Machine-learning estimates for real and hypothetical materials

At the ML-r2SCAN+rVV10 with HSE06 band edges level, nitrogen on the bromine site in ThNBr (P4/nmm) (in the growth that favours it most) (remark: further charges may be stable) shows a formation energy (charge 0, Fermi level at VBM) of 2.9 eV.
According to ML-r2SCAN with HSE06 band edges, Zr vacancy in Mg2Zr7Ta2SiO23 (Cc) (in the growth that favours it most) (remark: further charges may be stable) has a formation energy (charge 0, Fermi level at VBM) of 6.3 eV.
According to ML-r2SCAN with HSE06 band edges, hydrogen at an interstitial site in Cu$_2$InGaS$_4$ (I$\bar{4}$) (in the growth that favours it most) (remark: further charges may be stable) has a formation energy (charge 0, Fermi level at VBM) of 2.2 eV.
According to ML-r2SCAN with HSE06 band edges, a praseodymium self-interstitial in PrAlO$_3$ (R$\bar{3}$c) (in the growth that favours it most) (remark: further charges may be stable) has a formation energy (charge 0, Fermi level at VBM) of 9.0 eV.
According to ML-r2SCAN with HSE06 band edges, silicon substituting for aluminum in Au$_2$Al$_2$TeSe$_3$ (C2) (in the growth that favours it most) (remark: further charges may be stable) has a formation energy (charge 0, Fermi level at VBM) of 1.4 eV.
According to ML-r2SCAN with HSE06 band edges, Mg on Cu's site in Cu2TiSe3 (C2/m) (in the growth that favours it most) (remark: further charges may be stable) has a formation energy (charge 0, Fermi level at VBM) of 1.3 eV.
At the ML-r2SCAN with HSE06 band edges level, Al on Si's site in Ba2Si5N8 (Pmn21) (in the growth that favours it most) (remark: further charges may be stable) shows a formation energy (charge 0, Fermi level at VBM) of 1.4 eV.
At the ML-r2SCAN+rVV10 with HSE06 band edges level, Ga on Ge's site in SnGe7Te8 (R3m) (in the growth that favours it most) (remark: further charges may be stable) shows a formation energy (charge 0, Fermi level at VBM) of 0.6 eV.
According to ML-r2SCAN+rVV10 with HSE06 band edges, aluminum substituting for silicon in Cd$_2$GeSiAs$_4$ (I$\bar{4}$) (in the growth that favours it most) (remark: further charges may be stable) has a formation energy (charge 0, Fermi level at VBM) of 0.6 eV.
At the ML-r2SCAN with HSE06 band edges level, vanadium substituting for silicon in HgSi$_2$ (P4$_3$2$_1$2) (in the growth that favours it most) (remark: further charges may be stable) shows a formation energy (charge 0, Fermi level at VBM) of 2.5 eV.
According to ML-r2SCAN+rVV10 with HSE06 band edges, niobium substituting for tungsten in WSe$_2$ (P6$_3$/mmc) (in the growth that favours it most) (remark: further charges may be stable) has a formation energy (charge 0, Fermi level at VBM) of 0.2 eV.
According to ML-r2SCAN with HSE06 band edges, carbon substituting for boron in BaHf(BO$_3$)$_2$ (R$\bar{3}$c) (in the growth that favours it most) (remark: further charges may be stable) has a formation energy (charge 0, Fermi level at VBM) of 2.3 eV.
According to ML-r2SCAN+rVV10 with HSE06 band edges, Sb on P's site in SbP3Se6 (P21/m) (in the growth that favours it most) (remark: further charges may be stable) has a formation energy (charge 0, Fermi level at VBM) of 0.1 eV.
At the ML-r2SCAN+rVV10 with HSE06 band edges level, nitrogen substituting for selenium in Mg$_2$P$_2$Se$_6$ (R$\bar{3}$) (in the growth that favours it most) (remark: further charges may be stable) shows a formation energy (charge 0, Fermi level at VBM) of 2.8 eV.
According to ML-r2SCAN+rVV10 with HSE06 band edges, copper substituting for zinc in Zn$_2$TeSe (R3m) (in the growth that favours it most) (remark: further charges may be stable) has a formation energy (charge 0, Fermi level at VBM) of 0.5 eV.
According to ML-r2SCAN with HSE06 band edges, magnesium substituting for copper in LiCuIn$_2$Te$_4$ (I$\bar{4}$2m) (in the growth that favours it most) (remark: further charges may be stable) has a formation energy (charge 0, Fermi level at VBM) of 0.8 eV.
At the ML-r2SCAN with HSE06 band edges level, Zn vacancy in SrZnAsH (P4/nmm) (in the growth that favours it most) (remark: further charges may be stable) shows a formation energy (charge 0, Fermi level at VBM) of 1.5 eV.
At the ML-r2SCAN with HSE06 band edges level, a vacancy on the mercury sublattice in Rb$_4$Hf$_5$Ag$_6$Hg$_5$Se$_5$S$_{15}$ (P2$_1$) (in the growth that favours it most) (remark: further charges may be stable) shows a formation energy (charge 0, Fermi level at VBM) of 1.4 eV.
At the ML-r2SCAN with HSE06 band edges level, iron substituting for gallium in Ga$_2$O$_3$ (C2/m) (in the growth that favours it most) (remark: further charges may be stable) shows a formation energy (charge 0, Fermi level at VBM) of 0.3 eV.
At the ML-r2SCAN with HSE06 band edges level, yttrium substituting for zinc in Zn$_2$SeS (P3m1) (in the growth that favours it most) (remark: further charges may be stable) shows a formation energy (charge 0, Fermi level at VBM) of 2.1 eV.
According to ML-r2SCAN with HSE06 band edges, S on N's site in ScAlN2 (Pmc21) (in the growth that favours it most) (remark: further charges may be stable) has a formation energy (charge 0, Fermi level at VBM) of 2.3 eV.
According to ML-r2SCAN+rVV10 with HSE06 band edges, iron substituting for magnesium in MgHg$_3$Te$_4$ (P$\bar{4}$3m) (in the growth that favours it most) (remark: further charges may be stable) has a formation energy (charge 0, Fermi level at VBM) of 0.4 eV.
According to ML-r2SCAN with HSE06 band edges, tantalum substituting for silicon in Mg$_2$SiO$_4$ (Pna2$_1$) (in the growth that favours it most) (remark: further charges may be stable) has a formation energy (charge 0, Fermi level at VBM) of 2.9 eV.
According to ML-r2SCAN+rVV10 with HSE06 band edges, S vacancy in Sr2GaAlS5 (Cmc21) (in the growth that favours it most) (remark: further charges may be stable) has a formation energy (charge 0, Fermi level at VBM) of 2.1 eV.